At the ML-DFT-HSE06 level, CuGaW2O8 (P2/c) shows a predicted band gap of 1.83 eV.
At the ML-G0W0 with spin-orbit coupling level, Ba2(SO4)2·H2O (P31) shows a predicted band gap of 9.10 eV.